However they are worded, all statements below give machine-learned estimates of the named method's results, not calculations or measurements. Some random noise has been added.

The ML-predicted HSE06 prediction for the complex binding energy (sum of the two neutral formation energies minus that of the neutral pair) of one Sb atom in place of a host As atom and the Si_As substitutional defect side by side in In0.5Ga0.5As, with In and Ga in alternate (001) planes (the real alloy is mostly random) is 0.4 eV.
With ML-predicted HSE06, the binding energy (energy released when two neutral defects form a neutral pair) for a single Sc interstitial immediately neighbouring Bi on the O sublattice in bixbyite Y2O3 is about 4.6 eV.
Evaluating the pair binding energy (energy of the isolated neutral defects minus that of the neutral pair) for the nearest-neighbour pair of a single Pd interstitial and Si at a site normally held by Al in wurtzite AlN with ML-predicted HSE06 gives about 1.2 eV.
Question: For an extra S atom between lattice sites immediately neighbouring a single Cl atom replacing O in rhombohedral LaAlO3, what is the pair binding energy (energy of the isolated neutral defects minus that of the neutral pair) in ML-predicted HSE06? Answer: 3.2 eV.
For reference, the ML-predicted HSE06 defect-pair binding energy (all species neutral, positive for attraction) for a pair of adjacent defects in ZnS comprising the Fe-on-Zn substitution and a vacancy left by a missing S atom is 1.3 eV.
ML-predicted HSE06 neutral-pair binding energy for an extra Zn atom between lattice sites adjacent to Ta at a site normally held by Al in zinc-blende AlAs: 1.2 eV.
In the case of a complex of substitutional As on the Se site and Ga at a site normally held by W at nearest-neighbour separation in bulk 2H-WSe2 (remark: all defects neutral), the defect-pair binding energy from ML-predicted HSE06 is 0.3 eV.
